1. Na2CuSb in Cmcm, No. 63: ML-r²SCAN+rVV10 and r²SCAN hole polaron binding 14 meV